tetragonal TiAl3(001)/cubic SrTiO3(100)
functional: ML-r2SCAN+rVV10 with HSE06 band edges
remark: this method failed a lab check
n-type Schottky barrier: 0.25 eV

intermetallic SrAu2Sn (P6_3/mmc, no. 194)
functional: ML-r2SCAN
unscreened plasma frequency: 5.33 eV